Surrogate-model predictions

| Compound | Theory | Remark | Result |
|---|---|---|---|
| Be(0001) grown on MgSiN2(100) | ML-estimated r2SCAN+rVV10 | this method failed a lab check: work of separation | separation work 1.7 J m-2 |
| Pm-3m FeCo(110) on Fm-3m LiI(110) | ML-estimated r2SCAN+rVV10 | this method failed a lab check: work of separation | separation work 0.8 J m-2 |
| BaZrO3(100) grown on BaCu2O2(001) | ML-estimated r2SCAN+rVV10 | - | separation work 2.4 J m-2 |
| Ba4As2O(001) grown on Ba2ZrS4(001) | ML-estimated r2SCAN+rVV10 | - | separation work 0.9 J m-2 |
| NiB(110) grown on ScSe(100) | ML-estimated r2SCAN+rVV10 | - | separation work 2.6 J m-2 |
| Hf3AlN(001) grown on AgGaTe2(101) | ML-estimated r2SCAN+rVV10 | this method failed a lab check: work of separation | separation work 2.1 J m-2 |
| CoGe2(201) grown on Sn(100) | ML-estimated r2SCAN+rVV10 | - | separation work 1.4 J m-2 |
| Mo2B(211) grown on Fe3Al(100) | ML-estimated r2SCAN+rVV10 | - | separation work 4.7 J m-2 |
| Rh(111) grown on AlN(11-20) | ML-estimated r2SCAN+rVV10 | this method failed a lab check: work of separation | separation work 2.5 J m-2 |
| Pm-3m ScF3(110) on R-3m KYS2(10-14) | ML-estimated r2SCAN+rVV10 | - | separation work 0.6 J m-2 |
| NbC(100) grown on MnBi(10-10) | ML-estimated r2SCAN+rVV10 | - | separation work 0.7 J m-2 |
| Ge3N4(10-10) grown on VFeSb(110) | ML-estimated r2SCAN+rVV10 | - | separation work 2.3 J m-2 |
| Al-ended Nb2AlC(0001) with a Pd(111) overlayer | ML-estimated r2SCAN+rVV10 | this method has passed no lab check, and failed one on pairs that react | ideal work of separation (W_sep) 4.9 J m-2 |
| baddeleyite-type HfO2(001) with a Ga(010) overlayer | ML-estimated r2SCAN+rVV10 | this method failed a lab check: a work of adhesion's change between two substrates | ideal work of separation (W_sep) 1.1 J m-2 |
| Pm-3n Nb3Pt(110) on Pm-3m TiRe(110) | ML-estimated r2SCAN+rVV10 | - | separation work 5.2 J m-2 |
| TaMoN(001) grown on KAlF4(001) | ML-estimated r2SCAN+rVV10 | this method failed a lab check: work of separation | separation work 0.2 J m-2 |
| PdHg(111) grown on Mg2SiO4(100) | ML-estimated r2SCAN+rVV10 | this method failed a lab check: work of separation | separation work 0.9 J m-2 |
| AlInAs2(100) [zincblende (110)] grown on SrIn2P2(10-10) | ML-estimated r2SCAN+rVV10 | - | separation work 0.8 J m-2 |
| Mo(110) grown on GaAs(111)A | ML-estimated r2SCAN+rVV10 | this method failed a lab check: work of separation | separation work 2.6 J m-2 |
| NiSb2(010) grown on Sr2Ge(100) | ML-estimated r2SCAN+rVV10 | this method failed a lab check: work of separation | separation work 1.5 J m-2 |
| LaSe(100) grown on Ag2F(01-11) | ML-estimated r2SCAN+rVV10 | - | separation work 2.2 J m-2 |
| ZrRh3(110) grown on Cu(110) | ML-estimated r2SCAN+rVV10 | - | separation work 3.7 J m-2 |
| CoGa(110) grown on K2S3(110) | ML-estimated r2SCAN+rVV10 | this method failed a lab check: work of separation | separation work 0.8 J m-2 |
| CaS(100) grown on MgB9N(0001) | ML-estimated r2SCAN+rVV10 | - | separation work 0.6 J m-2 |
| Li(110) grown on SrCuAs(10-10) | ML-estimated r2SCAN+rVV10 | this method failed a lab check: work of separation | separation work 1.1 J m-2 |
| PmPo(100) grown on Ni3P(110) | ML-estimated r2SCAN+rVV10 | - | separation work 1.8 J m-2 |
| CuSe2(010) grown on MgI2(0001) | ML-estimated r2SCAN+rVV10 | this method failed a lab check: work of separation | separation work 0.2 J m-2 |
| Pd13Te3(100) grown on ZrC(100) | ML-estimated r2SCAN+rVV10 | - | separation work 3.2 J m-2 |
| Zr2Se(100) grown on CuGaS2(110) | ML-estimated r2SCAN+rVV10 | this method failed a lab check: work of separation | separation work 1.6 J m-2 |
| NiAl(110) grown on Na(110) | ML-estimated r2SCAN+rVV10 | - | separation work 1.3 J m-2 |
| Ta2Ni(110) grown on YNi2(111) | ML-estimated r2SCAN+rVV10 | - | separation work 4.3 J m-2 |